compound, method, remark, result
"junction between GaAs1−xPx (x = 0.125) and GaAs1−xSbx (x = 0.0625), (001) orientation, at the in-plane lattice constant of Al0.8125Ga0.1875P", ML-HSE06+SOC, this method failed a lab check, VBM of GaAs0.875P0.125 relative to GaAs0.9375Sb0.0625 -0.2 eV
"junction between ZnxCd1−xSe (x = 0.6875) and InP, (001) orientation, at the in-plane lattice constant of Zn0.75Cd0.25Se", ML-HSE06+SOC, this method failed a lab check, VBM of Zn0.6875Cd0.3125Se relative to InP -0.4 eV
"junction between InxAl1−xAs (x = 0.625) and InxGa1−xP (x = 0.625), (001) orientation, at the in-plane lattice constant of InP", ML-HSE06+SOC, this method failed a lab check, VBM of In0.625Al0.375As relative to In0.625Ga0.375P 0.1 eV
"junction between In0.125Al0.3125Ga0.5625N and In0.1875Al0.125Ga0.6875N, (0001) orientation, at the in-plane lattice constant of In0.3125Al0.6875N", ML-HSE06+SOC, this method failed a lab check, VBM of In0.125Al0.3125Ga0.5625N relative to In0.1875Al0.125Ga0.6875N -0.1 eV